Estimates from a network trained on simulations for real and hypothetical materials (not first-principles results)

DyMg2In3 (P4/mmm, #123) by ML-r2SCAN -> elastic constant C66 33.3 GPa